Neural-network predictions for real and hypothetical materials (not first-principles results):

1. BeB₂N₂ in R3̄m, no. 166, temperature: 300: ML-r2SCAN+rVV10 directionally averaged lattice thermal conductivity κl at 300 K for a monoisotopic composition (Peierls–Boltzmann equation, r2SCAN) 125 W/(m K)
2. Mn3CdTc2I12 in P-1, (001) surface: ML-r2SCAN meta-GGA ionization potential 5.82 eV
3. BaGeTeO₆ in P6̄c2, no. 188, F-for-O substitution: ML-HSE06 hybrid DFT (remark: further charges may be stable) charge-state transition level (1-/0) referenced to the VBM 3.79 eV
4. ScNiCuMg in F4̄3m, no. 216: ML-r2SCAN meta-GGA bulk modulus K 100 GPa
5. GdBi₃O₆ in P2/c, no. 13: ML-PBE0 (remark: without LO-TO splitting) highest optical phonon frequency at Γ 616 1/cm
6. Ba₂Pr₆Ga₁₂SiGe₃ in Cm, no. 8: ML-r2SCAN meta-GGA bulk modulus K 64 GPa
7. P6₃22 BaAl₂O₄(0001) deposited on Fm3̄m LiF(100), coincidence cell 2: ML-r2SCAN+rVV10 (remark: this method failed a lab check) work of separation (WoS) 0.98 J m⁻²
8. non-crystalline magnesium zinc oxide (Zn/(Mg+Zn) = 0.28): ML-r2SCAN meta-GGA (remark: a learned potential made the glass) ε(0) 10.4
9. KBiP₃₀Pd₃ in P4̄3m, no. 215, pair of Pd_P and P_Pd antisite defects, charge: 0: ML-r2SCAN+rVV10 formation energy of a pair of neighbouring anti-site defects 1.89 eV
10. Fm-3m AgBr(100) on Pm-3m CsHgF3(100): ML-r2SCAN+rVV10 with HSE06 band edges valence band step from the substrate to the film 1.05 eV
11. ZrMn3AlWO10 in C2: ML-r2SCAN+U (remark: without LO-TO splitting) highest optical phonon frequency at Γ 828 1/cm
12. non-crystalline HfTaTiOx (Hf:Ta:Ti = 62:25:13): ML-r2SCAN with HSE06's shift (remark: a learned potential made the glass; this method failed a lab check) predicted Tauc band gap 4.46 eV
13. CaLaIn₂ in R3̄m, no. 166: ML-r2SCAN meta-GGA shear modulus of elasticity 21.1 GPa
14. Sr₃MoO₆ in R3̄, no. 148, Sb-for-Mo substitution: an ML model of the study of a defect (r2SCAN, against HSE06's band edges, with one trapped carrier's self-interaction removed) (remark: further charges may be stable) defect formation energy at mid-gap under the most favorable growth conditions 0.38 eV
15. molybdenum dinitride in P6̄m2, no. 187, (0001) surface, from the bulk band edges: ML-r2SCAN meta-GGA ionization potential 6.83 eV
16. LaSe/InGaAs₂(001) contact: ML-r2SCAN with HSE06 band edges (remark: this method failed a lab check) Schottky barrier height for electrons -0.07 eV
17. La3GaGeSe7 in P63: ML-r2SCAN+rVV10 me* 0.90 m_e
18. Pmmn Cu₃Sn(001) deposited on P4̄m2 InGaAs₂(100) [zincblende (110)], coincidence cell 3: ML-r2SCAN+rVV10 (remark: this method failed a lab check) work of separation (WoS) 1.01 J m⁻²
19. V₃O₇(OH) in C2, no. 5: ML-r2SCAN+U predicted E_gap 2.22 eV
20. HgLaAlHfO₆ in R3m, no. 160, interstitial H atom: an ML model of the study of a defect (r2SCAN, against HSE06's band edges) (remark: further charges may be stable) defect formation energy at mid-gap under the most favorable growth conditions 0.82 eV
21. CsRhF6 in R-3: ML-r2SCAN meta-GGA valence-band hole effective mass 34 m_e
22. amorphous Al₀.₅Si₀.₅O₀.₃₉N₀.₉₁/MoSe₂ monolayer interface: ML-r2SCAN with hybrid band edges (remark: a learned potential made the glass; this method failed a lab check) conduction band offset (insulator minus the semiconductor) 1.55 eV
23. La3Y13O24 in C2, (001) surface, from the bulk band edges: ML-HSE06 hybrid DFT ionization potential 5.54 eV
24. Nd₃VC₄ in Immm, no. 71, V–Nd exchange defect, charge: 0: ML-r2SCAN meta-GGA formation energy of a pair of neighbouring anti-site defects 4.13 eV
25. ZnCdAs₂ in Imm2, no. 44: ML-HSEsol predicted E_gap 0.30 eV
26. CdC₄N₂H₁₄Cl₄ in P2₁/c, no. 14: ML-r2SCAN, quasi-harmonic to first order direction-averaged linear expansion coefficient αL(300 K) computed with the r2SCAN functional 22.2 ppm/K
27. Na₂Mg₂OS₂ in I4/mmm, no. 139: ML-r2SCAN meta-GGA me* 0.33 m_e
28. Ti₃Se₄ in P6₃/m, no. 176: ML-r2SCAN meta-GGA predicted E_gap 0.00 eV
29. Y5MnS4 in C2/m: ML-r2SCAN meta-GGA ħω_p (r²SCAN) 2.33 eV
30. In₀.₆₂₅Al₀.₃₇₅P–Al₀.₇₅Ga₀.₂₅As₀.₅Sb₀.₅ heterointerface on a (001) GaAs substrate: ML-HSE06 + spin-orbit coupling (remark: this method failed a lab check) valence band step from the second layer to the first layer -0.95 eV
31. Sm₃Co₈Sn₁₈Ru₄ in P4̄2₁m, no. 113: ML-r2SCAN meta-GGA (remark: without LO-TO splitting) highest optical phonon frequency at Γ 274 1/cm
32. non-crystalline ZnSnWOx (Zn:Sn:W = 62:20:18): ML-r2SCAN meta-GGA (remark: a learned potential made the glass) ε(0) 14.6